Predictions of a model fitted to DFT for known or invented materials (not simulated directly)

compound, space group, system, method, remark, result
CrP2/BAs(110) metal-semiconductor junction, -, -, ML-r²SCAN, -, energy per unit interface area 1.66 J m⁻²
Al0.625Ga0.375As/Cd0.1875Mg0.8125S on GaAs(001), -, -, ML-HSE06+SOC, this method failed a lab check, VBO (Al0.625Ga0.375As relative to Cd0.1875Mg0.8125S) 2.10 eV
Zn2Si2AsP3, No. 5, Cr_Zn center, ML-r2SCAN with HSE06 band edges, further charges may be stable, (-/0) charge transition level above the VBM 1.44 eV
Sn2Ti3ScC2, No. 156, -, ML-r²SCAN, -, predicted band gap Eg 0.00 eV
In0.0625Al0.0625Ga0.875Sb/In0.6875Ga0.3125As0.6875P0.3125 grown on InAs(001), -, -, ML-HSE06+SOC, this method failed a lab check, CBO (In0.6875Ga0.3125As0.6875P0.3125 relative to In0.0625Al0.0625Ga0.875Sb) -0.76 eV
In0.4375Al0.5625As0.625P0.375/GeSn (6.25% Sn) grown on Ge0.9Sn0.1(001), -, -, ML-HSE06+SOC, this method failed a lab check, CBO (Ge0.9375Sn0.0625 relative to In0.4375Al0.5625As0.625P0.375) -0.44 eV
amorphous Ta39Si36La25 oxide, -, -, ML-r²SCAN, a learned potential made the glass, formation energy -3.16 eV per atom
La2CaGeO6, No. 146, -, ML-r²SCAN, without LO-TO splitting, highest-frequency Γ mode without LO–TO splitting 654 cm⁻¹
Ga2Pt3K(10-11) surface, No. 191, -, ML-PBEsol, -, work function φ 3.98 eV
largely disordered Au3Cr on amorphous HfSiO4, -, -, ML-r²SCAN, a learned potential made the glass, unrelaxed work of adhesion 0.80 J m⁻²
ZnRb2GeTe4, No. 121, -, ML-r2SCAN+rVV10, -, valence-band hole effective mass 0.80 m₀
PtSnSe, Pca21, F on Se's site, ML-HSE06, further charges may be stable, (0/+) charge transition level above the VBM 0.60 eV